Rough figures, taken from calculations and perturbed at random.

System: Pm-3m ScPt(110) on Pm-3m ScPt3(110); functional: approximate r²SCAN+rVV10; work per unit area to separate the interface into two free surfaces: about 3.76 J/m².
For PbZr0.75Ti0.25O3/PbSnO3 on PbSnO3(001), we find the approximate dielectric-dependent hybrid+SOC barrier height for holes going from the first layer to the second layer to be about 0.34 eV.
Approximate HSE06 puts the (0/2+) transition level below the conduction band for a gallium–scandium defect pair (Ga_Mg–Sc_Mg) in magnesium monoxide (MgO) at 1.38 eV.
The approximate PBE0 data give the (0/+) donor level above the valence band for a silicon–silicon defect pair (Si_B–Si_B) in h-boron nitride as 2.97 eV.
At the approximate r²SCAN+rVV10 with HSE06 band edges level, the barrier height for holes going from the film to the substrate for rhombohedral Ga7Te10(01-12) deposited on cubic ZnSe(110) is about 0.5 eV.
If approximate r²SCAN+rVV10 is used for hexagonal Pt2Si3(10-10) with a TiSi2(111) [Fddd] overlayer, the resulting work per unit area to separate the interface into two free surfaces is 2.1 J/m².
Within the approximate HSE06 approximation, the E(dopant in In0.5Ga0.5P) − E(dopant in GaAs) for interstitial H at the In0.5Ga0.5P/GaAs(001) interface (1.56×10¹⁴ per cm²) takes the value about -0.31 eV.
With exchange and correlation described by approximate r2SCAN, the energy to transfer the dopant from the GaAs interior to the interface for P substituting for As at the Al0.25Ga0.75As/GaAs(001) heterointerface (1.56×10¹⁴ per cm²) is -0.02 eV.
The predicted barrier height for holes going from the film to the substrate for Cmcm MgTi2O5(110) on Cmcm Ca3VN3(100), using approximate r²SCAN+rVV10 with HSE06 band edges, is -3.34 eV.
The (0/+) donor level above the valence band that approximate r2SCAN assigns to a lutetium–lutetium defect pair (Lu_Hf–Lu_Hf) in baddeleyite-type hafnium(IV) oxide (remark: the host may rearrange around Lu_Hf–Lu_Hf(+1); a lower state of Lu_Hf–Lu_Hf(+1) may be missing; the host may rearrange around Lu_Hf–Lu_Hf(0)) is -0.06 eV.
Modelling the indium dopant replacing silicon at site 1 of atomic plane 4 (coordinated by 4 Si) at the interface between silicon and amorphous Ti0.50Si0.50, sample 11 with approximate r²SCAN (VASP, unrelaxed, k points: 4, spin orbit: False), one finds that the electron Schottky barrier shift Δφ_Bn is 0.6 eV.
Q: What is the approximate r²SCAN+rVV10 with HSE06 band edges barrier height for holes going from the bottom layer to the top layer for 1L-MgCl2/1L-WS2 (remark: this method failed a lab check: barrier for holes)? A: 3.4 eV.
Question: For the GaAs1−xSbx (x = 0.4375)/In0.0625Al0.9375As0.5Sb0.5 heterojunction grown on InP(001), what is the barrier height for holes going from the first layer to the second layer in approximate HSE06+SOC? Answer: about 0.38 eV.
In the approximate r²SCAN (VASP, relaxed) description of As_Ge at the a-Ti0.50(Si,Ge)0.50/Si0.5Ge0.5 contact (plane 3, site 3, 2 Ge + 2 Si neighbours, sample 1), the impurity segregation energy from the bulk is -0.8 eV.
In approximate r2SCAN, the activation energy for diffusion (E_a) associated with the vanadium–vacancy pair moving on the ruthenium sublattice in elemental ruthenium (Ru) is about 5.4 eV.
